Task: estimate the ML-r²SCAN result for GdHfGe (I4/mmm).
Answer: atomic volume 23 Å^3/atom